## tetragonal Au3Mn in P4/mmm, tetragonal
ML-DFT (r2SCAN) results
site magnetic moment (max.): 4 μB